Values estimated by a neural network for real and hypothetical materials:

amorphous La93Si7 oxynitride with 20% N by ML-r2SCAN with HSE06's shift (remark: a learned potential made the glass; this method failed a lab check) -> predicted Tauc optical gap 3.2 eV
amorphous Hf72Ni17Y11 oxynitride with 12% N by ML-r2SCAN with HSE06's shift (remark: a learned potential made the glass; this method failed a lab check) -> predicted Tauc optical gap 4.0 eV
amorphous germanium tin silicon oxide (Sn/(Ge+Sn+Si) = 0.29, Si/(Ge+Sn+Si) = 0.17) by ML-r2SCAN with HSE06's shift (remark: a learned potential made the glass; this method failed a lab check) -> predicted Tauc optical gap 3.7 eV
a-W–P–Te (36 at.% W, 5 at.% P and 59 at.% Te) by ML-r2SCAN with HSE06's shift (remark: a learned potential made the glass; this method failed a lab check) -> predicted Tauc optical gap 1.4 eV
amorphous Ge57Al31Ba12 oxynitride with 35% N by ML-r2SCAN with HSE06's shift (remark: a learned potential made the glass; this method failed a lab check) -> predicted Tauc optical gap 3.8 eV
a-Ge–Te–S (34 at.% Ge, 12 at.% Te and 54 at.% S) by ML-r2SCAN with HSE06's shift (remark: a learned potential made the glass; this method failed a lab check) -> predicted Tauc optical gap 1.5 eV
amorphous Ge89Si11 oxynitride with 50% N by ML-r2SCAN with HSE06's shift (remark: a learned potential made the glass; this method failed a lab check) -> predicted Tauc optical gap 3.4 eV
a-HfYGaOx (Hf:Y:Ga = 66:25:9) by ML-r2SCAN with HSE06's shift (remark: a learned potential made the glass; this method failed a lab check) -> predicted Tauc optical gap 5.4 eV
amorphous Zn59Hf20Ti13Al8 oxide by ML-r2SCAN with HSE06's shift (remark: a learned potential made the glass; this method failed a lab check) -> predicted Tauc optical gap 4.0 eV
a-Al-K-Sr-O-N (cation ratio Al:K:Sr = 54:34:12, N/(N+O) = 0.17) by ML-r2SCAN with HSE06's shift (remark: a learned potential made the glass; this method failed a lab check) -> predicted Tauc optical gap 3.9 eV
amorphous Ge23In63Si14 by ML-r2SCAN with HSE06's shift (remark: a learned potential made the glass; this method failed a lab check) -> predicted Tauc optical gap 0.5 eV
a-Ge-W-Sr-O-N (cation ratio Ge:W:Sr = 56:34:10, N/(N+O) = 0.5) by ML-r2SCAN with HSE06's shift (remark: a learned potential made the glass; this method failed a lab check) -> predicted Tauc optical gap 3.1 eV
amorphous Si24Ag12Se64 by ML-r2SCAN with HSE06's shift (remark: a learned potential made the glass; this method failed a lab check) -> predicted Tauc optical gap 1.9 eV
amorphous Ta52Sn26Hf22 oxide by ML-r2SCAN with HSE06's shift (remark: a learned potential made the glass; this method failed a lab check) -> predicted Tauc optical gap 4.5 eV
amorphous Si89Zr11 oxynitride with 79% N by ML-r2SCAN with HSE06's shift (remark: a learned potential made the glass; this method failed a lab check) -> predicted Tauc optical gap 3.6 eV
a-P–Te–Se (10 at.% P, 75 at.% Te and 15 at.% Se) by ML-r2SCAN with HSE06's shift (remark: a learned potential made the glass; this method failed a lab check) -> predicted Tauc optical gap 0.5 eV
a-Hf-Lu-O-N (cation ratio Hf:Lu = 67:33, N/(N+O) = 0.5) by ML-r2SCAN with HSE06's shift (remark: a learned potential made the glass; this method failed a lab check) -> predicted Tauc optical gap 3.2 eV
amorphous Ti59Te21Nb20 oxide by ML-r2SCAN with HSE06's shift (remark: a learned potential made the glass; this method failed a lab check) -> predicted Tauc optical gap 3.8 eV
a-Si-Y-B-O-N (cation ratio Si:Y:B = 64:32:4, N/(N+O) = 0.79) by ML-r2SCAN with HSE06's shift (remark: a learned potential made the glass; this method failed a lab check) -> predicted Tauc optical gap 4.1 eV
amorphous Ta73Pb27 oxide by ML-r2SCAN with HSE06's shift (remark: a learned potential made the glass; this method failed a lab check) -> predicted Tauc optical gap 4.3 eV
a-TeNbOx (Te:Nb = 73:27) by ML-r2SCAN with HSE06's shift (remark: a learned potential made the glass; this method failed a lab check) -> predicted Tauc optical gap 3.6 eV
a-SiZnPScOx (Si:Zn:P:Sc = 28:27:25:20) by ML-r2SCAN with HSE06's shift (remark: a learned potential made the glass; this method failed a lab check) -> predicted Tauc optical gap 5.8 eV
amorphous zirconium aluminum silicon oxide (Al/(Zr+Al+Si) = 0.09, Si/(Zr+Al+Si) = 0.07) by ML-r2SCAN with HSE06's shift (remark: a learned potential made the glass; this method failed a lab check) -> predicted Tauc optical gap 5.2 eV
amorphous lead hafnium oxide (Hf/(Pb+Hf) = 0.24) by ML-r2SCAN with HSE06's shift (remark: a learned potential made the glass; this method failed a lab check) -> predicted Tauc optical gap 2.8 eV
amorphous As42Se48Te10 by ML-r2SCAN with HSE06's shift (remark: a learned potential made the glass; this method failed a lab check) -> predicted Tauc optical gap 1.3 eV
a-Zr-B-O-N (cation ratio Zr:B = 56:44, N/(N+O) = 0.72) by ML-r2SCAN with HSE06's shift (remark: a learned potential made the glass; this method failed a lab check) -> predicted Tauc optical gap 3.1 eV
a-Si–Se–S (31 at.% Si, 18 at.% Se and 51 at.% S) by ML-r2SCAN with HSE06's shift (remark: a learned potential made the glass; this method failed a lab check) -> predicted Tauc optical gap 3.1 eV
amorphous As49Sb9P11Te31 by ML-r2SCAN with HSE06's shift (remark: a learned potential made the glass; this method failed a lab check) -> predicted Tauc optical gap 0.6 eV
a-Ag–As–Se (11 at.% Ag, 19 at.% As and 70 at.% Se) by ML-r2SCAN with HSE06's shift (remark: a learned potential made the glass; this method failed a lab check) -> predicted Tauc optical gap 1.1 eV
a-HfAlSiOx (Hf:Al:Si = 46:34:20) by ML-r2SCAN with HSE06's shift (remark: a learned potential made the glass; this method failed a lab check) -> predicted Tauc optical gap 5.9 eV
a-NbSiOx (Nb:Si = 72:28) by ML-r2SCAN with HSE06's shift (remark: a learned potential made the glass; this method failed a lab check) -> predicted Tauc optical gap 4.3 eV
a-Zr-La-O-N (cation ratio Zr:La = 66:34, N/(N+O) = 0.12) by ML-r2SCAN with HSE06's shift (remark: a learned potential made the glass; this method failed a lab check) -> predicted Tauc optical gap 3.9 eV